Provenance: each value below was estimated by a machine-learned model emulating the named method, and none was calculated or measured. Some random noise has been added.

For the relaxed separation work for N-ended TaN(10-12) (tungsten carbide structure) coated with Cu(111), with 9.7e14 H atoms per square centimetre at the boundary (remark: this method has passed no lab check, and failed one on pairs that react), the surrogate r2SCAN+rVV10 value is 1.54 J/m2.
For a single F interstitial at an interface site in the Zr5Si3/Si(111) stack (remark: an idealized interface), the surrogate r2SCAN segregation energy (negative when the best interface site is more stable than a site inside the semiconductor) is -2.4 eV.
Applied to substitutional Se and Fe at a site normally held by Si side by side in Si (Fd-3m), surrogate HSE06 gives the pairing energy (isolated neutral defects minus neutral pair, positive if bound) as 2.0 eV.
Modelling a defect pair in litharge-type SnO with an extra Zn atom between lattice sites next to an extra B atom between lattice sites with surrogate HSE06, one finds that the pair dissociation energy (energy needed to split the neutral pair into isolated neutral defects) is about 0.92 eV.
When the Pd_i defect taken up by a vacant Zr site in Hf0.5Zr0.5O2 in hafnia's polar orthorhombic form, with Hf and Zr in alternate (001) planes is treated with surrogate HSE06, the defect binding energy (pair and separate parts all uncharged, positive means bound) is 9.0 eV.
Evaluating the work of separation (relaxed, with the impurity staying on whichever surface gives the lower energy) for the Cu(001)/W5Si3-type W5Si3(101) interface with P at a coverage of 0.62 ML (remark: this method has passed no lab check, and failed one on pairs that react) with surrogate r2SCAN+rVV10 gives 2.1 J/m².
For the best-site segregation energy (interface minus semiconductor interior) of Se on a host lattice site at the Ge(111) face beneath a layer of Y (remark: an idealized interface), surrogate r2SCAN yields -3.75 eV.
Using surrogate HSE06, we find that the neutral complex binding energy for the nearest-neighbour configuration of the Pt-on-Ge substitution and Ca occupying one Ge site in germanium is about 1.7 eV.
This section concerns Nb(110) on A-type sesquioxide-type La2O3(0001) with N at a coverage of 0.92 ML trapped beneath the film (remark: not checked against measurements), whose relaxed work of separation (impurity left on the energetically preferred surface) in surrogate r2SCAN is about 1.5 J/m2.
For one Sc atom in an interstitial position and Mn on a host lattice site in adjacent positions in the Si lattice, the defect-pair binding energy (all species neutral, positive for attraction) expected from surrogate HSE06 is 2.40 eV.
Within the surrogate r2SCAN approximation, the segregation energy for interstitial Ta at the interface of Ta on SiGe(110) (remark: an idealized interface) takes the value about -2.7 eV.
The predicted film-substrate work of separation (including relaxation, with the impurity remaining on the surface where it is more stable) for an interface holding 5.3e14 atoms/cm² of O between Ir(111) and Al-ended 312 MAX-type Ti3AlC2(0001) (remark: this method has passed no lab check, and failed one on pairs that react), using surrogate r2SCAN+rVV10, is about 4.19 J/m².
Property: impurity-modified work of separation; system: an interface holding 6.9e14 Zr atoms per square centimetre between Ta(110) and N-ended Ta2N(-12-11) (ε-Fe2N structure) (remark: not checked against measurements); surrogate r2SCAN value: 2.73 J/m².
The pairwise binding energy obtained with surrogate HSE06 for the 1NN complex of W at an interstitial site with Cr substituting for Si in silicon (remark: all defects neutral) is 2.3 eV.
In the surrogate HSE06 description of the product of the Cl interstitial falling into a vacant S site in MoS2 (P63/mmc), the neutral-pair binding energy (positive when the pair is more stable than its separate neutral parts) is 4.64 eV.
In the case of the La(001)-on-GaN(11-20) (wurtzite structure) interface carrying O at 13.2 atoms per nm² (remark: not checked against measurements), the relaxed work of separation (impurity left on the energetically preferred surface) from surrogate r2SCAN is 0.6 J/m².
Based on surrogate HSE06, the neutral complex binding energy for the nearest-neighbour pair of P on the W sublattice and the N_S substitutional defect in monolayer WS2 is estimated at 0.76 eV.
